Machine-learning estimates, not calculations

Q: What does estimated r2SCAN+rVV10 give for hexagonal YSi2(10-10) deposited on L12 ScRh3(110)?
A: The work of separation is 4.52 J/m².

Q: What does estimated r2SCAN+rVV10 give for Im-3m W(110) on Fd-3m LaRu2(100)?
A: The work of separation is 4.66 J/m².

Q: What does estimated r2SCAN+rVV10 give for cubic ZrRu(100) deposited on tetragonal ZrAl3(101)?
A: The work of separation is 4.93 J/m².

Q: What does estimated r2SCAN+rVV10 give for I4/mcm CoSn2(110) on Cmcm CaAg(111)?
A: The work of separation is 1.95 J/m².

Task: estimate the estimated r2SCAN+rVV10 result for tetragonal Ba2Nb5O9(001) deposited on B3 BeTe(100) (remark: this method failed a lab check: work of separation).
Answer: work of separation 1.87 J/m²

Q: What does estimated r2SCAN+rVV10 give for P-3m1 CaMg2Bi2(10-11) on I4/mmm RbAgO(110)?
A: The work of separation is 0.61 J/m².

Q: What does estimated r2SCAN+rVV10 give for 4H SiC(0001)A on Pnnm OsP2(010)?
A: The work of separation is 3.75 J/m².

Task: estimate the estimated r2SCAN+rVV10 result for P42/mnm IrO2(101) on Pnma AlO2H(100) (remark: this method failed a lab check: work of separation).
Answer: work of separation 2.6 J/m²

Q: What does estimated r2SCAN+rVV10 give for hexagonal AlN(11-20) deposited on rhombohedral ZnSnF6(01-12)?
A: The work of separation is 2.38 J/m².

Task: estimate the estimated r2SCAN+rVV10 result for Fm-3m Ni(110) on Pmmn Cu3Al(001).
Answer: work of separation 3.96 J/m²

Task: estimate the estimated r2SCAN+rVV10 result for F-43m NiMnSb(111) on P-6m2 NbN(10-10).
Answer: work of separation 2.73 J/m²

Task: estimate the estimated r2SCAN+rVV10 result for hexagonal LaGa2(10-11) deposited on hexagonal CuAlO2(10-10) (remark: this method failed a lab check: work of separation).
Answer: work of separation 1.22 J/m²

Task: estimate the estimated r2SCAN+rVV10 result for the ZnF2(110)/RuAl(110) interface (remark: this method failed a lab check: a work of adhesion's change between two substrates).
Answer: work of separation 0.86 J/m²

Q: What does estimated r2SCAN+rVV10 give for hexagonal Ru7B3(10-10) deposited on hexagonal La(0001)?
A: The work of separation is 3.99 J/m².

Task: estimate the estimated r2SCAN+rVV10 result for CuAu-I-type MnPt(001) deposited on cubic Cu3Au(110).
Answer: work of separation 3.12 J/m²

Task: estimate the estimated r2SCAN+rVV10 result for tetragonal PdHg(110) deposited on face-centered cubic Rh(111).
Answer: work of separation 3 J/m²